Read every value below as a machine-learned estimate of what the stated method would give, not as a calculation or measurement. Some random noise has been added.

Estimated r2SCAN interface segregation energy (referenced to the dopant inside the semiconductor, negative if the best interface site attracts it) for an extra Cl atom between lattice sites at the interface that Si(110) forms with Mo3Si (remark: an idealized interface): -2.8 eV.
The estimated r2SCAN functional places the segregation energy (final minus initial energy as the dopant leaves the semiconductor interior for the best interface site) for P on a host lattice site in the interfacial region of Ru2Si (Co2Si type)/SiGe(001) (remark: an idealized interface) at -1.0 eV.
At the estimated r2SCAN level, the interfacial dopant segregation energy for an interface between CaGe (CrB type) and Ge(110) containing interstitial vanadium (remark: an idealized interface) is -1.3 eV.
Modelling an interface between Cr3Si and Si(110) containing a single W interstitial (remark: an idealized interface) with estimated r2SCAN, one finds that the segregation energy (best interface site versus semiconductor bulk, negative values favour pile-up) is -2.68 eV.
When the In-on-Si substitution at the junction of ZrGe and Si(111) (remark: an idealized interface) is treated with estimated r2SCAN, the bulk-to-interface segregation energy is -1.27 eV.
Using estimated r2SCAN, we find that the segregation energy per atom (most stable interface position minus a position inside the semiconductor) for an interface between Hf3Ge2 (U3Si2 type) and Ge(110) containing the Mo interstitial (remark: an idealized interface) is -2.84 eV.
Modelling S at an interstitial site sitting between the CoSi2 (fluorite type) film and the Ge(111) surface (remark: an idealized interface) with estimated r2SCAN, one finds that the energy of segregation (dopant at the optimal interface site minus dopant in the semiconductor) is about -0.9 eV.
Using estimated r2SCAN, we find that the segregation energy (final minus initial energy as the dopant leaves the semiconductor interior for the best interface site) for interstitial Mn at the boundary between Si(110) and a film of Ru (remark: an idealized interface) is about -3.1 eV.
Estimated r2SCAN puts the interfacial segregation energy for substitutional Ga on the Ge site where Rh meets Ge(110) (remark: an idealized interface) at about -0.2 eV.
If estimated r2SCAN is used for an extra Pt atom between lattice sites where TiGe2 (C54) meets SiGe(001) (remark: an idealized interface), the resulting segregation energy (negative when the best interface site is more stable than a site inside the semiconductor) is -2.5 eV.
Using estimated r2SCAN, we find that the best-site segregation energy (interface minus semiconductor interior) for PtGe (MnP type) on Si(111) with an interstitial Cl atom at the interface (remark: an idealized interface) is -2.6 eV.
The estimated r2SCAN data give the segregation energy for Te on the Si sublattice at the interface between ScPd3 and Si(111) (remark: an idealized interface) as -1.84 eV.
